Machine-learning estimates, not calculations

TiO2, Ga_int^+1, anatase; surrogate HSE06; energy barrier for diffusion (excluding formation) 0.97 eV
tetragonal ZrO2, Sn(i)^+4; surrogate HSE06; migration enthalpy 2.61 eV
CoSi2 [Fm-3m], Nb migration by the vacancy mechanism, fluorite-type, on Si's site, paired with a vacancy of Si; estimated r2SCAN; long-range migration barrier 2.05 eV
NiSi [Pnma], vacancy-mediated molybdenum diffusion, orthorhombic, on Si's site, paired with a vacancy of Si; ML-predicted r2SCAN; kinetic barrier to long-range diffusion 1.86 eV
GeO2 [P3121], I on interstitial sites in charge state +3, α-quartz; estimated r2SCAN; migration barrier 1.2 eV
HfO2, Lu on the Hf site paired with a Hf vacancy in charge state -5, polar orthorhombic; estimated r2SCAN; migration energy 2.94 eV
Y2O3 [Ia-3], -4 state of the Mn_Y-V_Y pair, bixbyite; surrogate r2SCAN; energy barrier for diffusion (excluding formation) 2.21 eV
fcc Ag, Cu_Ag bound to a nearest-neighbour Ag vacancy; surrogate r2SCAN; migration barrier 0.63 eV
InGaAs2 [P-4m2], Pd(i) carrying total charge +1, ordered zinc-blende; ML-estimated r2SCAN; migration energy 0.28 eV
CaF2, Br(i) [+3], fluorite-type; ML-predicted HSE06; long-range migration barrier 2.05 eV
SiC [F-43m], vacancy-assisted Co on C sites (with V_C), q = +1, 3C; estimated r2SCAN; diffusion barrier 5.19 eV
HfSiO4 [I41/amd], interstitial P diffusion, zircon-type, charge +1; estimated r2SCAN; energy barrier for diffusion (excluding formation) 1.15 eV